Hg0.125Cd0.875S0.875Se0.125/MgS1−xSex (x = 0.6875) heterojunction (substrate: InP(001))
functional: ML-HSE06+SOC
remark: this method failed a lab check
valence-band edge of Hg0.125Cd0.875S0.875Se0.125 above that of MgS0.3125Se0.6875: 0.49 eV

ZrPO4 [C2/m], (201)-oriented surface
functional: ML-r2SCAN+rVV10
ionization potential (IP): 6.51 eV